Estimates for ideal, clean interfaces

Calculations on a Pd(001) coating on MoB₂(101̄4) (rhombohedral MoB₂ structure) with ML-r2SCAN+rVV10 (remark: this method has passed no lab check, and failed one on pairs that react) yield an interfacial work of separation of 3.97 J/m2.
Calculations on the FeNi₃(110)/Si₂CN₄(100) interface with ML-r2SCAN+rVV10 (remark: this method failed a lab check: work of separation) yield an interfacial work of separation of 1.92 J/m2.
With ML-r2SCAN+rVV10, we obtain for the HfMo₂(110)/ScAs(100) interface an interfacial work of separation of 2.57 J/m2.
With ML-r2SCAN+rVV10, we obtain for the Nb₃Al₂C(110)/LaH₂(110) interface an interfacial work of separation of 1.99 J/m2.
With ML-r2SCAN+rVV10, we obtain for a Cu(111) coating on SnO2-terminated BaSnO₃(001) (cubic perovskite structure) (remark: this method failed a lab check: a work of adhesion's change between two substrates) an interfacial work of separation of 1.54 J/m2.
With ML-r2SCAN+rVV10, we obtain for the Rb₂Se(110)/XeF₄(102̄) interface an interfacial work of separation of 1.57 J/m2.
With ML-r2SCAN+rVV10, we obtain for I41/amd Sn(100) on I4/mmm TiH2(112) an interfacial work of separation of 1.44 J/m2.
Calculations on a CuPd(110) coating on SiO₂(110) (rutile structure) with ML-r2SCAN+rVV10 (remark: this method failed a lab check: a work of adhesion's change between two substrates) yield an interfacial work of separation of 0.81 J/m2.
Calculations on the W₅Si₃(110)/cubic La(100) interface with ML-r2SCAN+rVV10 yield an interfacial work of separation of 3.04 J/m2.
Calculations on Cu(111) on VN(001) (rock salt structure) with ML-r2SCAN+rVV10 (remark: this method has passed no lab check, and failed one on pairs that react) yield an interfacial work of separation of 1.83 J/m2.
With ML-r2SCAN+rVV10, we obtain for the Zr₅Te₄(100)/Bi₂Sn₂O₇(110) interface (remark: this method failed a lab check: work of separation) an interfacial work of separation of 1.78 J/m2.
With ML-r2SCAN+rVV10, we obtain for a Mo(110) coating on YAlO₃(001) (orthorhombic perovskite structure) (remark: this method failed a lab check: a work of adhesion's change between two substrates) an interfacial work of separation of 1.99 J/m2.
Calculations on the PdTe(101̄0)/HgIn(011̄2) interface with ML-r2SCAN+rVV10 yield an interfacial work of separation of 1.12 J/m2.
Calculations on a CuAu(101) coating on C(111) (diamond structure) with ML-r2SCAN+rVV10 (remark: this method failed its lab check) yield an interfacial work of separation of 1.17 J/m2.
With ML-r2SCAN+rVV10, we obtain for the FeGa₃(111)/RbLaS₂(0001) interface an interfacial work of separation of 0.35 J/m2.
Calculations on Fm-3m TiN(100) on I-42d AgGaTe2(110) with ML-r2SCAN+rVV10 (remark: this method failed a lab check: work of separation) yield an interfacial work of separation of 0.71 J/m2.
With ML-r2SCAN+rVV10, we obtain for the MoN(101̄0)/HoTl(100) interface an interfacial work of separation of 3.56 J/m2.
With ML-r2SCAN+rVV10, we obtain for R-3m AgScO2(0001) on R-3m CdCl2(0001) an interfacial work of separation of 0.46 J/m2.
With ML-r2SCAN+rVV10, we obtain for the Ca₃AsN(100)/BaHBr(001) interface an interfacial work of separation of 0.27 J/m2.
With ML-r2SCAN+rVV10, we obtain for the Nb₃Pt(100)/NiSi₃P₄(100) interface (remark: this method failed a lab check: work of separation) an interfacial work of separation of 3.97 J/m2.
With ML-r2SCAN+rVV10, we obtain for Immm Nb3B4(001) on Pnma PbCl2(001) (remark: this method failed a lab check: work of separation) an interfacial work of separation of 1.5 J/m2.
With ML-r2SCAN+rVV10, we obtain for the Ti₃O(0001)/NbAs(001) interface an interfacial work of separation of 4.71 J/m2.
Calculations on the NiO(100)/NaBr(100) interface with ML-r2SCAN+rVV10 yield an interfacial work of separation of 0.44 J/m2.
Calculations on the Mg(101̄1)/Ni₃Sn₄(100) interface with ML-r2SCAN+rVV10 yield an interfacial work of separation of 2.15 J/m2.
Calculations on Pm-3m RuAl(100) on Imma Zn2SnO4(010) [spinel (110)] with ML-r2SCAN+rVV10 (remark: this method failed a lab check: work of separation) yield an interfacial work of separation of 3.6 J/m2.
With ML-r2SCAN+rVV10, we obtain for the RhSi(110)/TiRu(100) interface an interfacial work of separation of 4.15 J/m2.
Calculations on the BaNbO₃(110)/Ag₃Sn(100) interface with ML-r2SCAN+rVV10 yield an interfacial work of separation of 0.96 J/m2.
Calculations on the Sr₂Sn(001)/monoclinic Al₂O₃(100) interface with ML-r2SCAN+rVV10 yield an interfacial work of separation of 0.57 J/m2.
Calculations on Cmcm CaTi2O4(010) on Pnma SrCO3(001) with ML-r2SCAN+rVV10 (remark: this method failed a lab check: work of separation) yield an interfacial work of separation of 1.28 J/m2.
With ML-r2SCAN+rVV10, we obtain for the Sn(100)/RuB₂(110) interface an interfacial work of separation of 1.72 J/m2.
Calculations on the ScPt₃(111)/hexagonal MoTe₂(0001) interface with ML-r2SCAN+rVV10 (remark: this method failed a lab check: work of separation) yield an interfacial work of separation of 1.24 J/m2.
With ML-r2SCAN+rVV10, we obtain for the LaMg(110)/MnPt(110) interface an interfacial work of separation of 2.96 J/m2.